Machine-learning estimates, not calculations

Cmcm HfSi2(001) on P3221 SiO2(10-10) by estimated r2SCAN+rVV10 (remark: this method failed a lab check: work of separation) => work of separation 2.43 J/m²
R-3m B(01-12) on Pmc21 ScAlN2(010) [wurtzite (10-10)] by estimated r2SCAN+rVV10 => work of separation 3.08 J/m²
SrRuO3(100) [Pnma]/ZrW2(110) [Fd-3m] stack by estimated r2SCAN+rVV10 => work of separation 4.1 J/m²
TmTl(100) [Pm-3m]/Si3N4(10-10) [P63/m] stack by estimated r2SCAN+rVV10 (remark: this method failed a lab check: work of separation) => work of separation 3.39 J/m²
Ni2Si(001) [Pnma]/Au(100) [Fm-3m] stack by estimated r2SCAN+rVV10 => work of separation 2.97 J/m²
TiAl3(101) [I4/mmm]/Pd2Si(11-21) [P-62m] stack by estimated r2SCAN+rVV10 => work of separation 3.64 J/m²
Al(110) [Fm-3m]/Ir(100) [Fm-3m] stack by estimated r2SCAN+rVV10 => work of separation 6 J/m²
P-3m1 TiSe2(0001) on I41/amd WB(001) by estimated r2SCAN+rVV10 => work of separation 1.02 J/m²
Pd(001) on top of Nb-terminated NbB2(0001) (aluminium diboride structure) by estimated r2SCAN+rVV10 (remark: this method has passed no lab check, and failed one on pairs that react) => work of separation 5.79 J/m²
Nb5N6(0001) [P63/mcm]/ZrCoBi(100) [F-43m] stack by estimated r2SCAN+rVV10 (remark: this method failed a lab check: work of separation) => work of separation 2.08 J/m²
P4/nmm Ta2Se(001) on Pm-3m HoMg(100) by estimated r2SCAN+rVV10 => work of separation 1.63 J/m²
HfRu(100) [Pm-3m]/AlAs(110) [F-43m] stack by estimated r2SCAN+rVV10 (remark: this method failed a lab check: work of separation) => work of separation 3.15 J/m²
PdGa(110) [P213]/Pb3O4(100) [Pbam] stack by estimated r2SCAN+rVV10 (remark: this method failed a lab check: work of separation) => work of separation 1.47 J/m²
SrSn2As2(0001) [R-3m]/Bi2Ir2O7(110) [Fd-3m] stack by estimated r2SCAN+rVV10 => work of separation 1.35 J/m²
SrIn2O4(001) [Pnma]/Th3N4(0001) [R-3m] stack by estimated r2SCAN+rVV10 => work of separation 1.51 J/m²
FeCo(110) [Pm-3m]/K2MgH4(001) [I4/mmm] stack by estimated r2SCAN+rVV10 (remark: this method failed a lab check: work of separation) => work of separation 0.44 J/m²
VRh3(111) [Pm-3m]/Au(111) [Fm-3m] stack by estimated r2SCAN+rVV10 => work of separation 3.2 J/m²
NbP(001) [I41md]/Rb2P3(111) [Fmmm] stack by estimated r2SCAN+rVV10 (remark: this method failed a lab check: work of separation) => work of separation 1.98 J/m²
Ta2C(0001) [P-3m1]/Zr2Se(010) [Pnnm] stack by estimated r2SCAN+rVV10 => work of separation 3.64 J/m²
CaH2(100) [Pnma]/SiO2(001) [I-42d] stack by estimated r2SCAN+rVV10 => work of separation 2.19 J/m²
ZrO2(001) [P42/nmc]/NaF(100) [Fm-3m] stack by estimated r2SCAN+rVV10 => work of separation 0.59 J/m²
TaSe3(001) [P21/m]/HfO2(010) [Pbca] stack by estimated r2SCAN+rVV10 (remark: this method failed a lab check: work of separation) => work of separation 0.39 J/m²
ErMg(110) [Pm-3m]/GeS(100) [Pnma] stack by estimated r2SCAN+rVV10 (remark: this method failed a lab check: work of separation) => work of separation 1.97 J/m²
Pd2Si(0001) [P-62m]/ZrO2(111) [Fm-3m] stack by estimated r2SCAN+rVV10 (remark: this method failed a lab check: work of separation) => work of separation 1.21 J/m²
TiAlN2(001) [P4/mmm] [rock salt (100)]/LaOS(110) [Cmce] stack by estimated r2SCAN+rVV10 (remark: this method failed a lab check: work of separation) => work of separation 1.27 J/m²
CuPd(110) on top of Ga2O3(010) (β-gallia structure) by estimated r2SCAN+rVV10 (remark: this method failed a lab check: a work of adhesion's change between two substrates) => work of separation 1.87 J/m²
Cmcm LaRh(111) on Fm-3m CsF(100) by estimated r2SCAN+rVV10 (remark: this method failed a lab check: work of separation) => work of separation 0.58 J/m²
ZrB12(100) [Fm-3m]/YPt2(110) [Fd-3m] stack by estimated r2SCAN+rVV10 => work of separation 3.43 J/m²
Ta5Ge3(110) [I4/mcm]/MoP(10-11) [P-6m2] stack by estimated r2SCAN+rVV10 => work of separation 4.03 J/m²
BaO(100) [Fm-3m]/KMgH3(110) [Pm-3m] stack by estimated r2SCAN+rVV10 => work of separation 0.36 J/m²
LuMg(100) [Pm-3m]/Cd(10-11) [P63/mmc] stack by estimated r2SCAN+rVV10 => work of separation 2.42 J/m²
NbSe3(001) [P21/m]/FeNi3(110) [Pm-3m] stack by estimated r2SCAN+rVV10 => work of separation 2.51 J/m²